{"compound": "cubic RhScZn4", "space_group": "F-43m", "method": "ML-r²SCAN+rVV10, quasi-harmonic to first order", "direction-averaged linear expansion coefficient αL(300 K) computed with the r2SCAN functional [10⁻⁶/K]": 12.7}